# Machine-learning estimates for materials that may not exist

1. Ca12Pt9Zn4 [F-43m, no. 216]: ML-r²SCAN estimated E_gap 0.0 eV
2. Ti2MnNiGe2 [Pmn2_1, no. 31]: ML-r²SCAN+rVV10 modulus of rigidity 83 GPa
3. Au4Ni7Ge6 [Im-3m, no. 229], (2 1 1) face: ML-r²SCAN ΔE_CO* (r2SCAN) -1.6 eV
4. Na2IrN [P-3m1, no. 164], (01-13) face: ML-r²SCAN work function Φ 2.7 eV
5. TmTaO4 [I41/a], Tm on Ta's site: ML-r²SCAN with HSE06 band edges (remark: further charges may be stable; 4f levels left out) (0/-1) thermodynamic transition level above the valence band edge 1.0 eV
6. Ti [P6/mmm], dilute O solute: ML-r²SCAN dissolution energy from the elemental solute -4.0 eV
7. Ge12H12O6P2Sr [C2/c, no. 15]: ML-r²SCAN+rVV10 electron band mass 1.1 m_0
8. Ga0.75In0.25N/Ga0.625Al0.375N heterojunction, strained to Al0.375Ga0.625N (0001): ML-HSE06 + SOC (remark: this method failed a lab check) electron barrier from In0.25Ga0.75N into Al0.375Ga0.625N 1.1 eV
9. CaCuPt2O6 [Immm, no. 71], (0 0 1) face: ML-r²SCAN+U surface energy γ 1.5 J/m^2
10. Pa3Rh3Sb4 [I-43d, no. 220], Se-on-Sb substitution, growth conditions giving the lowest defect formation energy: ML-r²SCAN with HSE06 band edges (remark: further charges may be stable) formation energy with the Fermi level at midgap 0.6 eV
11. LuMn4Ga8 [I4/mmm, no. 139], (1 0 0) face: ML-r²SCAN surface energy γ 1.0 J/m^2
12. ReB2H18CN2 [P-1, no. 2]: ML-r²SCAN+rVV10 ΔHf -0.2 eV per atom
13. Sc2Ge2O7 [Fd-3m, no. 227], (1 1 0) face, from the bulk band edges: ML-r²SCAN ionization energy 7.0 eV
14. Ag2Se [P4_2/mcm, no. 132]: ML-r²SCAN+rVV10 bulk modulus B 40 GPa
15. MgRe2N4 [Pbcn, no. 60], (1 1 0) face, from the bulk band edges: ML-HSE ionization energy 4.8 eV
16. CuIn4As4Te [Cm, no. 8]: ML-r²SCAN+rVV10 modulus of rigidity 19 GPa
17. Y2Sc6Rh5 [P-62m, no. 189], (10-10) face: ML-r²SCAN+rVV10 surface energy γ 1.4 J/m^2
18. Rb2NaPaTe4 [P2/m], (111) surface, from the bulk band edges: ML-HSE ionization energy 4.7 eV
19. CoCu3Al6 [P3m1, no. 156]: ML-r²SCAN bulk modulus B 129 GPa
20. N4H4Na2O6 [C222_1, no. 20]: ML-HSE clamped-ion dielectric permittivity ε(∞) 2.3
21. YTaO4 [Pbcn, no. 60]: ML-r²SCAN ion-clamped dielectric constant (r²SCAN) 4.3
22. La2MoO6 [P-3c1, no. 165], (11-22) face: an ML model of the study of adsorption in HSE06 (starting from r²SCAN's structures) HSE06 adsorption energy of H2O -0.7 eV
23. RbMnCrF6 [P312, no. 149]: ML-r²SCAN+U electron band mass 15 m_0
24. NaTl4Nb3O14 [R-3m, no. 166]: ML-r²SCAN mh* 2.6 m_0
25. Ti3Re2Sb4 [R-3m, no. 166]: ML-r²SCAN estimated E_gap 0.0 eV
26. amorphous Nb0.9Ga0.1O2.4 on Si: ML-r²SCAN with hybrid band edges (remark: a learned potential made the glass; this method failed a lab check) conduction band discontinuity (Nb0.9Ga0.1O2.4 minus Si) 0.2 eV
27. tetragonal AlInP2(100) [zincblende (110)]/rhombohedral sodium lutetium sulfide (0001) stack: ML-r²SCAN+rVV10 with HSE06 band edges hole barrier from AlInP2 into NaLuS2 -1.0 eV
28. C12H26Br4N2O2Pt [P-1, no. 2]: ML-r²SCAN+rVV10 modulus of rigidity 5 GPa
29. RbK2LiI4 [P2/m]: ML-r²SCAN+rVV10 mh* 2.4 m_0
30. Ru(0001) on TiO2(110) (rutile structure): ML-r²SCAN+rVV10 (remark: this method failed a lab check) work of interfacial separation per unit area 1.5 J/m^2
31. amorphous SiO2/HfO2 gate stack with 75% Be–25% Bi oxide dipole layer: ML-r²SCAN (remark: a learned potential made the glass; this method failed a lab check; the HfO2 is largely crystalline) threshold voltage shift -0.18 V
32. Cd2TaN3 [Cmc2_1, no. 36]: ML-r²SCAN static dielectric constant 12